Surrogate-model predictions

formula	space group	system	functional	remark	trap level E_t − E_v (3+/5+) [eV]
monoclinic HfO2	P21/c, No. 14	nearest-neighbor N_O–K_i pair	estimated DFT-HSE06	shallow levels aren't counted	1.19